Estimated by a model fitted to DFT

film of CrSi2-type TaGe₂(0001) on trigonal Ge₂Sb₂Te₅(0001) / estimated r2SCAN+rVV10 (remark: this method failed a lab check: work of separation) / work of separation: 1.06 J/m²
film of cubic LaRu₂(100) on body-centered cubic Mo(111) / estimated r2SCAN+rVV10 / work of separation: 4.43 J/m²
film of orthorhombic Ti₆Ge₅(110) on cubic Ir(111) / estimated r2SCAN+rVV10 / work of separation: 5.29 J/m²
film of α-CaF₂(110) on cubic Cu₃NbS₄(110) / estimated r2SCAN+rVV10 / work of separation: 0.57 J/m²
film of chalcopyrite AgAlTe₂(101) on zinc-blende AgI(110) / estimated r2SCAN+rVV10 / work of separation: 0.31 J/m²
film of pyrochlore Bi₂Ru₂O₇(111) on trigonal ZrTe₂(0001) / estimated r2SCAN+rVV10 / work of separation: 0.44 J/m²
I4/mcm Cr5B3(101) on I4/mmm K2HgO2(001) / estimated r2SCAN+rVV10 (remark: this method failed a lab check: work of separation) / work of separation: 0.69 J/m²
Y(0001) on Al-ended Ti3AlC2(0001) (312 MAX structure) / estimated r2SCAN+rVV10 (remark: this method has passed no lab check, and failed one on pairs that react) / work of separation: 2.97 J/m²